Rough figures, taken from calculations and perturbed at random.

Approximate r2SCAN predicts the energy on the substitutional site in the interior of Ge relative to the main interface site for P substituting for Ge or Si at the Ge/Si(001) heterointerface (incorporated dose: 1.69x10^14 at/cm2) to be about 0.38 eV.
Next is the La-F pair (La_Al–F_O) in alpha-aluminum oxide (R-3c) (remark: some electrons of F_O–La_Al(-2) may be the host's own), where approximate r2SCAN puts the trap level E_t − E_v (−/2−) at 6.6 eV.
When interstitial Ge diffusion in In2O3 (indium(III) oxide) (Ia-3, bixbyite, 4+ charge state) (remark: r2SCAN's barrier changed by -0.67 eV from the smaller supercell to the larger, so it may not be converged in the cell's size) is treated with approximate r2SCAN, the migration barrier in all three dimensions is about 0.80 eV.
The approximate r2SCAN number for the energy on the substitutional site in the interior of Si relative to the main interface site of Se in place of Ge or Si at the interface of Si0.5Ge0.5 on Si(110) (1.19×10¹⁴ per cm²) (remark: the alloy is an ordered stand-in) is 0.0 eV.
The approximate r2SCAN result for the ideal work of separation with unrelaxed surfaces of crystalline Zr3Nb/HfO2, with 7 O/nm² at the interface (remark: a learned potential made the glass) is about 4.11 J/m2.
The approximate r2SCAN data give the trap level E_t − E_v (0/2−) for the F-C pair (F_i–C_Si) in α-quartz silica (P3221) (remark: C_Si–F_i(0) can rearrange into a lower defect; C_Si–F_i can rearrange into a lower defect) as 4.8 eV.
Method: approximate r2SCAN; property: impurity transfer energy from bulk In0.5Ga0.5P to bulk In0.5Al0.5P; structure: Fe_Al, Fe_Ga or Fe_In at the In0.5Al0.5P/In0.5Ga0.5P(001) interface (incorporated dose: 1.55x10^14 at/cm2); value: about 0.1 eV.
With approximate r2SCAN, the E_a for diffusion for vacancy-mediated vanadium diffusion on the Mo sublattice in Mo (molybdenum) (Im-3m, bcc) is 4.4 eV.
This section concerns Si0.5Ge0.5 on (110) Si with In substitution for either Ge or Si at the interface (incorporated dose: 0.6x10^14 at/cm2) (remark: the alloy is an ordered stand-in), whose E(impurity at interface) − E(impurity in bulk Si) in approximate r2SCAN is about -0.12 eV.
The approximate r2SCAN result for the barrier to migration in the [0 1 0] direction of Sb migration by the interstitial mechanism in GeO2 (P42/mnm, rutile, charge +5) is about 2.84 eV.
Evaluating the metastable trap level E_t − E_v (0/−) for the H-Sr pair (H_i–Sr_Zr) in monoclinic zirconium dioxide (P21/c) with approximate HSE06 gives about 0.55 eV.
What does approximate HSE06 + SOC give for the electron barrier from InAs0.0625P0.9375 into In0.6875Al0.3125As0.875P0.125 of an InAs1−xPx (x = 0.9375)/In0.6875Al0.3125As0.875P0.125 heterostructure grown on GaSb(001)? about 0.02 eV.
For monolayer h-BN on an Ag(110) electrode, the Schottky barrier Φ_p expected from approximate r2SCAN+rVV10 with HSE06 band edges is 3.60 eV.
We report the approximate r2SCAN trap level E_t − E_v (+/0) for Ge on Si's site next to Mg on Si's site in 4H-SiC (P63mc) as -0.14 eV.
The electron barrier from GaGeTe into HfNBr that approximate r2SCAN+rVV10 with HSE06 band edges assigns to monolayer HfNBr stacked on monolayer GaGeTe is -0.34 eV.
Our approximate r2SCAN+rVV10 estimate of the work of separation without relaxation for monolayer BiOBr on ZrC(100) is 0.52 J/m2.
